PdMgTiTe3 (space group P21/m) / ML-r²SCAN+rVV10 / lowest unscreened intraband plasma energy over electric-field directions 0.61 eV
ScMn$_4$N$_5$ (space group No. 164) / ML-r²SCAN / lowest unscreened intraband plasma energy over electric-field directions 1.75 eV
Hf$_4$VNi$_5$ (space group No. 123) / ML-r²SCAN / lowest unscreened intraband plasma energy over electric-field directions 2.64 eV
Nb$_8$RhV$_3$ (space group No. 123) / ML-r²SCAN / lowest unscreened intraband plasma energy over electric-field directions 3.65 eV
LiIrSi$_3$ (space group No. 107) / ML-r²SCAN / lowest unscreened intraband plasma energy over electric-field directions 4.41 eV
Ag3Sn (space group Pm-3m) / ML-r²SCAN / lowest unscreened intraband plasma energy over electric-field directions 7.61 eV
F$_2$Au$_5$ (space group No. 194) / ML-r²SCAN / lowest unscreened intraband plasma energy over electric-field directions 2.43 eV
Ti$_4$PtAu (space group No. 123) / ML-r²SCAN / lowest unscreened intraband plasma energy over electric-field directions 2.95 eV
ScTiZnAgAu (space group No. 11) / ML-r²SCAN / lowest unscreened intraband plasma energy over electric-field directions 2.05 eV
ordered YP$_{0.5}$As$_{0.5}$ (space group No. 166) / ML-r²SCAN+rVV10 / lowest unscreened intraband plasma energy over electric-field directions 1.84 eV
Nb$_4$B (space group No. 125) / ML-r²SCAN / lowest unscreened intraband plasma energy over electric-field directions 4.00 eV
NbSi (space group No. 19) / ML-r²SCAN / lowest unscreened intraband plasma energy over electric-field directions 2.07 eV
Ba$_3$Pd$_2$Zn$_3$ (space group No. 63) / ML-r²SCAN / lowest unscreened intraband plasma energy over electric-field directions 2.14 eV
ScIrIn5 (space group P4/mmm) / ML-r²SCAN / lowest unscreened intraband plasma energy over electric-field directions 4.08 eV
ScNi$_6$As$_{12}$ (space group No. 166) / ML-r²SCAN / lowest unscreened intraband plasma energy over electric-field directions 2.77 eV
TiTa$_2$Ge (space group No. 63) / ML-r²SCAN / lowest unscreened intraband plasma energy over electric-field directions 2.54 eV
YPdCu$_2$Ga$_4$ (space group No. 166) / ML-r²SCAN / lowest unscreened intraband plasma energy over electric-field directions 3.45 eV
Y$_4$SnTe$_3$S (space group No. 74) / ML-r²SCAN+rVV10 / lowest unscreened intraband plasma energy over electric-field directions 1.55 eV
Au$_3$MoTe$_2$ (space group No. 72) / ML-r²SCAN / lowest unscreened intraband plasma energy over electric-field directions 1.54 eV
FeRh (space group P4mm) / ML-r²SCAN / lowest unscreened intraband plasma energy over electric-field directions 4.49 eV
La$_3$Pt$_4$Al$_7$ (space group No. 12) / ML-r²SCAN / lowest unscreened intraband plasma energy over electric-field directions 2.24 eV
NaBe4MoIr3Pt5 (space group P4/mmm) / ML-r²SCAN / lowest unscreened intraband plasma energy over electric-field directions 2.44 eV
BaBiMn$_2$O$_6$ (space group No. 107) / ML-r²SCAN+U / lowest unscreened intraband plasma energy over electric-field directions 2.91 eV
Ba$_5$Ni$_2$O$_2$ (space group No. 12) / ML-r²SCAN+rVV10 / lowest unscreened intraband plasma energy over electric-field directions 1.36 eV